Q: What does ML-r2SCAN meta-GGA give for tetragonal Zr₄Al₆Cr₁₃In₉Rh₄ (No. 129)?
A: The plasma frequency is 1.90 eV.

Q: What does ML-r2SCAN meta-GGA give for tetragonal Ni₃CuTe₂ (No. 123)?
A: The plasma frequency is 4.46 eV.

Q: What does ML-r2SCAN meta-GGA give for trigonal La₆Sc₃Si₃Sn₃W₇ (No. 156)?
A: The plasma frequency is 1.90 eV.

Q: What does ML-r2SCAN meta-GGA give for orthorhombic Y₆AgSe₄ (No. 63)?
A: The plasma frequency is 2.40 eV.

Q: What does ML-r2SCAN meta-GGA give for La8Sc8CrGe16Ru7 (I-4m2)?
A: The plasma frequency is 1.69 eV.

Task: estimate the ML-r2SCAN meta-GGA result for monoclinic V₃Zn₄₆SbC₁₃ (No. 12).
Answer: plasma frequency 3.16 eV

Q: What does ML-r2SCAN meta-GGA give for hexagonal Ba₄Al₃PtAu₁₆ (No. 187)?
A: The plasma frequency is 3.93 eV.

Task: estimate the ML-r2SCAN meta-GGA result for rhombohedral MgTi₂Si (No. 166).
Answer: plasma frequency 2.99 eV

Task: estimate the ML-r2SCAN meta-GGA result for monoclinic Sr₃MgAg₃ (No. 12).
Answer: plasma frequency 3.10 eV

Task: estimate the ML-r2SCAN meta-GGA result for Ti2MnSi9 (R3m).
Answer: plasma frequency 2.17 eV

Task: estimate the ML-r²SCAN+rVV10 result for La2YAs3 (I4/mmm).
Answer: plasma frequency 0.62 eV

Q: What does ML-r2SCAN meta-GGA give for Mg4Sn7Pd3Rh2 (Imm2)?
A: The plasma frequency is 4.15 eV.

Q: What does ML-r2SCAN meta-GGA give for triclinic Al₄GaAs₂ (No. 1)?
A: The plasma frequency is 3.36 eV.

Q: What does ML-r2SCAN meta-GGA give for monoclinic LaMg₁₁Ga (No. 12)?
A: The plasma frequency is 4.02 eV.

Task: estimate the ML-r2SCAN meta-GGA result for Ag4Mn3Al2 (P-1).
Answer: plasma frequency 3.85 eV

Task: estimate the ML-r2SCAN meta-GGA result for hexagonal MgAl₁₄Fe₉Ag₅Rh₃ (No. 194).
Answer: plasma frequency 2.39 eV